Surrogate-model predictions

| compound | theory | interfacial work of separation [J/m^2] |
|---|---|---|
| Fd-3m ZrW2(110) on P63/mmc Mg(10-10) | ML-predicted r²SCAN+rVV10 | 2.84 |